Machine-learning estimates, not calculations

Crystal & Functional & Work of separation [J/m²] \\
\hline
monoclinic ZrS$_{3}$ (001) covered by orthorhombic Na$_{2}$S$_{5}$ (001) & ML-estimated r2SCAN+rVV10 & 0.3 \\
β-WP$_{2}$ (010) covered by β-Ta$_{2}$N (10$\bar{1}$0) & ML-estimated r2SCAN+rVV10 & 3 \\
P-3m1 BaMg2Bi2(0001) on P-3m1 HfSe2(0001) & ML-estimated r2SCAN+rVV10 & 0.4 \\
rock-salt TbTe (100) covered by orthorhombic FeAl$_{3}$Si$_{2}$ (001) & ML-estimated r2SCAN+rVV10 & 1.5 \\